LiRhSi$_{2}$O$_{6}$ [C2/c], O vacancy (V$_\text{O}$) diffusion, ion charge: -2, path: the easiest
functional: ML-r²SCAN on a learned potential's paths
migration barrier: 1.2 eV

Rb$_{4}$BiSn$_{3}$ [P-43n]
functional: ML-r²SCAN
electronic permittivity by r2SCAN: 8

LiHoSi [P-6m2]
functional: ML-r²SCAN
remark: without LO-TO splitting
highest zone-center phonon: 438 cm-1

NaNiAsO$_{4}$(0 0 1) slab [P-1]
functional: ML-r²SCAN
ionization potential: 5.3 eV

stack of two Ca$_{2}$Al$_{2}$Se$_{5}$ monolayers
functional: ML-r²SCAN+rVV10
remark: this method failed a lab check
work of separation: 0.24 J/m²

amorphous Ge16S70Te14
functional: ML-r²SCAN+rVV10
remark: a learned potential made the glass
formation energy: -0.1 eV/atom

CBi$_{2}$(0001) slab [P-3]
functional: ML-LDA
work function: 4.0 eV

Zn$_{0.6875}$Hg$_{0.3125}$S/In$_{0.5}$Ga$_{0.5}$As$_{0.375}$P$_{0.625}$ heterojunction, pseudomorphic on Si(110)
functional: ML-HSE06+SOC
remark: this method failed a lab check
electron barrier from the first layer into the second: 0.3 eV

ZnCo$_{2}$Cu$_{2}$Al$_{5}$ [R-3m], neutral Zn vacancy (V$_\text{Zn}$), Zn-rich
functional: ML-r²SCAN
formation energy: 0.2 eV

germanium-arsenic-sulfur glass (48 at.% Ge, 19 at.% As and 33 at.% S)
functional: ML-r²SCAN+rVV10
remark: a learned potential made the glass
density: 4.2 g/cm³

HfSiS/single-layer antimonene contact
functional: ML-r²SCAN+rVV10 with HSE06 band edges
remark: this method failed a lab check
electron barrier: 1.2 eV

BaAl$_{2}$Ge$_{2}$O$_{8}$ [P2$_{1}$/c]
functional: ML-r²SCAN
remark: without LO-TO splitting
highest zone-center phonon: 971 cm-1